Within ML-DFT (r2SCAN), Ti6AlSb2Pd2 (P-6m2) is found to have a ħω_p of 2.20 eV.
Mg3Cu4Ge4 (#71) was studied in ML-DFT (r2SCAN), where its ħω_p equals 5.14 eV.
V2P3Cu10 (#8) was studied in ML-r2SCAN+rVV10, from the Fermi surface, where its average plasma frequency ωp equals 2.16 eV.
Within ML-DFT (r2SCAN), Sc12Nb4B3C7 (#148) is found to have a ħω_p of 1.69 eV.
La12NbAl9V3Ru (#157) was studied in ML-DFT (r2SCAN), where its ħω_p equals 1.49 eV.
Within ML-DFT (r2SCAN), La6Al2Zn3Ni4Pt4 (#162) is found to have a ħω_p of 2.95 eV.
Within ML-DFT (r2SCAN), La2Pd9Ag (P4/mmm) is found to have a ħω_p of 3.36 eV.
Within ML-DFT (r2SCAN), Sc2Mn4B6Pd (#2) is found to have a ħω_p of 1.81 eV.
Within ML-DFT (r2SCAN), Ir2RhNC (#123) is found to have a ħω_p of 6.10 eV.
Zr2CdIn8FeAu4 (#65) was studied in ML-DFT (r2SCAN), where its ħω_p equals 3.18 eV.
Within ML-DFT (r2SCAN), Ti8Co7Si8Ni (#83) is found to have a ħω_p of 1.77 eV.
Ni12AlO26 (R-3) was studied in ML-r2SCAN, from the Fermi surface, where its average plasma frequency ωp equals 0.74 eV.
Mg2ZnGe (#123) was studied in ML-DFT (r2SCAN), where its ħω_p equals 8.75 eV.
Within ML-DFT (r2SCAN), ScSn3Pd6PbAu3 (#59) is found to have a ħω_p of 4.83 eV.
Hf2Cu2Sb (#127) was studied in ML-DFT (r2SCAN), where its ħω_p equals 2.99 eV.
Within ML-DFT (r2SCAN), Zr4RuPt (P63/mmc) is found to have a ħω_p of 2.84 eV.
Mg2Nb15Zn7Co5B44 (#107) was studied in ML-DFT (r2SCAN), where its ħω_p equals 2.70 eV.
Ca3AgIr3 (C2/m) was studied in ML-DFT (r2SCAN), where its ħω_p equals 2.75 eV.
Within ML-DFT (r2SCAN), As3Ni4Ir (R-3m) is found to have a ħω_p of 4.71 eV.
Within ML-DFT (r2SCAN), TiTa4S10 (#174) is found to have a ħω_p of 1.68 eV.
Sc3CN2 (#1) was studied in ML-DFT (r2SCAN), where its r2SCAN plasma frequency equals 2.29 eV.
Within ML-DFT (r2SCAN), Sc2Ti10Al3C2N3 (P4/mmm) is found to have a ħω_p of 2.33 eV.
Within ML-DFT (r2SCAN), RbNa2 (#194) is found to have a ħω_p of 3.36 eV.
Within ML-DFT (r2SCAN), HfZr3Cu2 (#123) is found to have a ħω_p of 3.51 eV.